# Estimates from a network trained on simulations (not calculations)

With ML-r2SCAN with hybrid band edges, after melting in r2SCAN, we obtain for the Tb₀.₇Si₀.₃O₁.₆₅/Si interface (remark: this method failed a lab check; 4f levels left out) an electron barrier of 2.01 eV.

Calculations on the Y₀.₆B₀.₄O₁.₅/ML MoS₂ interface with ML-r2SCAN with hybrid band edges (remark: a learned potential made the glass; this method failed a lab check) yield an electron barrier of 3.43 eV.

With ML-r2SCAN with hybrid band edges, we obtain for the Ta₀.₇In₀.₃O₂.₂/ML MoTe₂ interface (remark: a learned potential made the glass; this method failed a lab check) an electron barrier of 0.59 eV.

Calculations on the Ge₀.₄Hf₀.₆O₂/GaN interface with ML-r2SCAN with hybrid band edges (remark: a learned potential made the glass; this method failed a lab check) yield an electron barrier of 1.71 eV.